These calculated values have been blurred a little, so none is exact.

Note on a (10-12) grain boundary in ruthenium with oxygen occupying interstitial position 1: segregation energy normalised per defect with approximate r2SCAN (Ansatz, on a learned potential's structure, mesh ang: 32) is about -2.23 eV.
At the approximate DFT-r2SCAN level, the highest transition state energy for dopant hopping for diffusion of aluminum-site beryllium via aluminum vacancies in wurtzite AlN (-4 charge state) (remark: The guest and the vacancy have formal charges of one sign, so they may repel, and be kept together only by the definition) is 1.8 eV.
The predicted metastable (-1/-2) double acceptor level above the valence band for a complex of a nitrogen-on-oxygen substitution and a lithium-on-gallium substitution (NO–LiGa) in monoclinic Ga2O3, using approximate DFT-HSE06, is 2.69 eV.
In this work, the energy on the substitutional site in the interior of Si relative to the main interface site for Ga_Ge or Ga_Si at the interface between Si and the Si0.75Ge0.25(001) substrate (1.66×10¹⁴/cm²) (remark: the alloy is an ordered stand-in) at the approximate DFT-r2SCAN level is 0.10 eV.
If approximate PBE0 is used for a complex of an oxygen-site vacancy and a calcium-on-aluminum substitution (VO–CaAl) in α-Al2O3 (R-3c, #167), the resulting association energy (> 0 is attractive) for (Ca_Al-V_O)[+1] formed from Ca_Al[-1] + V_O[+2] is about 2.05 eV.
The approximate DFT-r2SCAN value of the metastable (+2/+1) double donor level above the valence band for a complex of a fluorine-on-carbon substitution and a boron-on-carbon substitution (FC–BC) in 4H-CSi is 1.4 eV.
Next is a complex of a silicon-on-aluminum substitution and a lanthanum-on-aluminum substitution (SiAl–LaAl) in corundum (Al2O3) (remark: some electrons of La_Al–Si_Al(-3) may be the host's own; some electrons of Si_Al(-3) may be the host's own), where approximate DFT-HSE06 puts the association energy (> 0 is attractive) for Fermi energy at the conduction band edge at about 0.96 eV.
Result for diffusion of nickel-site niobium via nickel vacancies in orthorhombic NiSi, approximate DFT-r2SCAN level, migration barrier along [0 1 0]: about 2.20 eV.
For the interface of InAs on GaSb(001), the conduction band discontinuity ΔE_c (positive if higher in InAs) expected from approximate DFT-HSE06 is about -0.84 eV.
For a complex of a tin-on-indium substitution and a magnesium-on-indium substitution (SnIn–MgIn) in bixbyite In2O3 (Ia-3, #206), the approximate PBE0 association energy (> 0 is attractive) for (Mg_In-Sn_In)[+1] formed from Mg_In[0] + Sn_In[+1] is -0.51 eV.
